Surrogate-model predictions for real and hypothetical materials (not first-principles results):

amorphous (HfO$_{2}$)$_{0.396}$(SiO$_{2}$)$_{0.33}$(Al$_{2}$O$_{3}$)$_{0.099}$(ZrO$_{2}$)$_{0.176}$; ML-r2SCAN+rVV10 (remark: a learned potential made the glass); tensile modulus: 114 GPa
amorphous Fe62Ge29Co9; ML-r2SCAN (remark: a learned potential made the glass; the modulus is about 15% above a fully relaxed glass's); tensile modulus: 122 GPa
amorphous Hf$_{0.77}$Al$_{0.13}$Zr$_{0.1}$O$_{1.36}$N$_{0.384}$; ML-r2SCAN+rVV10 (remark: a learned potential made the glass); tensile modulus: 159 GPa
amorphous W$_{26}$Se$_{38}$S$_{36}$ (at.%); ML-r2SCAN+rVV10 (remark: a learned potential made the glass); tensile modulus: 36.7 GPa
amorphous Sn78Ta15Zn7 oxide; ML-r2SCAN+rVV10 (remark: a learned potential made the glass); tensile modulus: 122 GPa
amorphous C$_{94}$H$_{6}$ (density 3.044 g/cm³); ML-r2SCAN+rVV10 (remark: a learned potential made the glass); tensile modulus: 680 GPa
amorphous W$_{57}$Al$_{24}$Mo$_{19}$ (at.%); ML-r2SCAN (remark: a learned potential made the glass; the modulus is about 15% above a fully relaxed glass's); tensile modulus: 203 GPa
amorphous (Ga$_{2}$O$_{3}$)$_{0.376}$(Bi$_{2}$O$_{3}$)$_{0.333}$(SnO$_{2}$)$_{0.291}$; ML-r2SCAN+rVV10 (remark: a learned potential made the glass); tensile modulus: 73 GPa
amorphous Si70Sr17Al13 oxide; ML-r2SCAN+rVV10 (remark: a learned potential made the glass); tensile modulus: 66 GPa
amorphous Ge26Sb15Te59; ML-r2SCAN+rVV10 (remark: a learned potential made the glass); tensile modulus: 23.2 GPa
amorphous Ti$_{87}$H$_{13}$ (at.%, density 2.340 g/cm³); ML-r2SCAN+rVV10 (remark: a learned potential made the glass); tensile modulus: 105 GPa
amorphous (SnO$_{2}$)$_{0.643}$(Li$_{2}$O)$_{0.19}$(SiO$_{2}$)$_{0.167}$; ML-r2SCAN+rVV10 (remark: a learned potential made the glass); tensile modulus: 103 GPa
amorphous Ga$_{14}$Sb$_{43}$Te$_{21}$Se$_{22}$ (at.%); ML-r2SCAN+rVV10 (remark: a learned potential made the glass); tensile modulus: 27.1 GPa
amorphous Si21Sb20Se59; ML-r2SCAN+rVV10 (remark: a learned potential made the glass); tensile modulus: 15.3 GPa
amorphous B$_{16}$C$_{84}$ (at.%, density 2.901 g/cm³); ML-r2SCAN+rVV10 (remark: a learned potential made the glass); tensile modulus: 585 GPa
amorphous Hf48Zr30Al22 oxynitride with 31% N; ML-r2SCAN+rVV10 (remark: a learned potential made the glass); tensile modulus: 157 GPa